Machine-learning estimates, not calculations

Ti3AlN(110)/TiSi2(001) (Fddd) interface by ML-predicted r2SCAN+rVV10 => work of separation per unit area 3.99 J/m2
I4/mcm Co2B(110) on Pnma PdGe(101) by ML-predicted r2SCAN+rVV10 => work of separation per unit area 4.15 J/m2
LuS(100)/Ca3SiO(100) interface by ML-predicted r2SCAN+rVV10 (remark: this method failed a lab check: work of separation) => work of separation per unit area 0.65 J/m2
LaH2(110)/WC(10-10) interface by ML-predicted r2SCAN+rVV10 => work of separation per unit area 2.44 J/m2
TiAl(101) on NiSi(011) (MnP structure) by ML-predicted r2SCAN+rVV10 (remark: this method has passed no lab check, and failed one on pairs that react) => interface separation energy 3.14 J/m2
cubic CdS(100)/Nb2Se9(001) interface by ML-predicted r2SCAN+rVV10 => work of separation per unit area 0.28 J/m2
Zr5Te6(11-20)/KTbS2(0001) interface by ML-predicted r2SCAN+rVV10 (remark: this method failed a lab check: work of separation) => work of separation per unit area 0.37 J/m2
Pt2Ge(11-21)/K3P(10-10) interface by ML-predicted r2SCAN+rVV10 (remark: this method failed a lab check: work of separation) => work of separation per unit area 1.13 J/m2
In(101) on Ga-terminated Ti2GaC(0001) (211 MAX type) by ML-predicted r2SCAN+rVV10 (remark: this method has passed no lab check, and failed one on pairs that react) => interface separation energy 1.49 J/m2
TmTl(111)/TlI(010) interface by ML-predicted r2SCAN+rVV10 (remark: this method failed a lab check: work of separation) => work of separation per unit area 1.14 J/m2
Cmc21 Zn2PN3(100) on P3121 GaPO4(10-10) by ML-predicted r2SCAN+rVV10 => work of separation per unit area 0.66 J/m2
TiO(20-1)/RbTmO2(0001) interface by ML-predicted r2SCAN+rVV10 (remark: this method failed a lab check: work of separation) => work of separation per unit area 0.35 J/m2
P-4m2 InGaSb2(100) [zincblende (110)] on Fd-3m Ag2MoO4(110) by ML-predicted r2SCAN+rVV10 => work of separation per unit area 0.93 J/m2
P-6m2 MoP(10-10) on Cmcm Zr3AlN(001) by ML-predicted r2SCAN+rVV10 => work of separation per unit area 3.36 J/m2
Mo3Ga(111)/PtS(100) interface by ML-predicted r2SCAN+rVV10 (remark: this method failed a lab check: work of separation) => work of separation per unit area 3.41 J/m2
DyH2(111)/Bi2Ru2O7(111) interface by ML-predicted r2SCAN+rVV10 => work of separation per unit area 3.38 J/m2
P6/mmm CoSn(20-21) on P4132 Nb3Al2C(100) by ML-predicted r2SCAN+rVV10 => work of separation per unit area 3.17 J/m2
TiN(100)/GaF3(10-14) interface by ML-predicted r2SCAN+rVV10 (remark: this method failed a lab check: work of separation) => work of separation per unit area 1.17 J/m2
Be(0001) on TaN-terminated Ta2N(10−11) (ε-Fe2N type) by ML-predicted r2SCAN+rVV10 (remark: this method has passed no lab check, and failed one on pairs that react) => interface separation energy 2.66 J/m2
Pt(110)/Ca4P2O(110) interface by ML-predicted r2SCAN+rVV10 (remark: this method failed a lab check: work of separation) => work of separation per unit area 2.71 J/m2
Pm-3m SrTiO3(100) on R-3c LaAlO3(01-12) by ML-predicted r2SCAN+rVV10 => work of separation per unit area 2.22 J/m2
Pm-3m Ni3Ge(111) on I4/mmm WSi2(101) by ML-predicted r2SCAN+rVV10 => work of separation per unit area 3.76 J/m2
Pm-3m PaIr3(100) on P6/mmm SrAg5(0001) by ML-predicted r2SCAN+rVV10 => work of separation per unit area 3.14 J/m2
Bi(0001)/YIr2(100) interface by ML-predicted r2SCAN+rVV10 => work of separation per unit area 1.62 J/m2
P21/c Pt5Se4(001) on P21/c La2SiO5(010) by ML-predicted r2SCAN+rVV10 (remark: this method failed a lab check: work of separation) => work of separation per unit area 0.69 J/m2
P63/mmc Ti(0001) on Fd-3m LiZn(110) by ML-predicted r2SCAN+rVV10 => work of separation per unit area 2.8 J/m2
Au(111) on NaCl(001) (rock salt type) by ML-predicted r2SCAN+rVV10 (remark: this method failed a lab check: a work of adhesion's change between two substrates) => interface separation energy 0.41 J/m2
Sc(0001) on IrO2(101) (rutile type) by ML-predicted r2SCAN+rVV10 (remark: this method has passed no lab check, and failed one on pairs that react) => interface separation energy 6.74 J/m2
Ta(110) on Bi2O3(010) (bismite structure) by ML-predicted r2SCAN+rVV10 (remark: this method failed a lab check: a work of adhesion's change between two substrates) => interface separation energy 2.17 J/m2
HoTl(110)/VIr3(111) interface by ML-predicted r2SCAN+rVV10 => work of separation per unit area 3.55 J/m2
Pt3Sn(111) on Na2O(110) (antifluorite structure) by ML-predicted r2SCAN+rVV10 (remark: this method failed a lab check: a work of adhesion's change between two substrates) => interface separation energy 1.16 J/m2
YCu5(0001)/Nb3Au(111) interface by ML-predicted r2SCAN+rVV10 => work of separation per unit area 3.59 J/m2